Approximate values from a learned model for materials that may not exist (not simulated directly)

ML-r2SCAN predicts that Ni2Pd2Si (P3m1) has a room-temperature resistivity of 11.2 uOhm cm.
ML-r2SCAN+rVV10 with HSE06 band edges predicts that Os (0001) bonded to LaOBr (001) has a Schottky barrier height for electrons of 1.73 eV.